MgTiP2H2N6 (space group Immm, orthorhombic) was studied in ML-r2SCAN+rVV10, where its estimated bandgap equals 0.86 eV. SrY2SnSe2 (space group P-3m1, trigonal) was studied in ML-r2SCAN, where its estimated bandgap equals 0.00 eV.